Estimated by a model fitted to DFT

Compound & Symmetry & Case & Theory & Remark & Result \\
\hline
2H-WSe2 & P63/mmc & Ti on W's site next to interstitial Ni & ML-estimated HSE06 & shallow levels aren't counted & transition level above valence band (0/-1) 0.41 eV \\
MgO & - & defect pair of nickel substituting for magnesium and nickel substituting for magnesium & surrogate HSE06 & shallow levels aren't counted & transition level above valence band (+1/0) 1.39 eV \\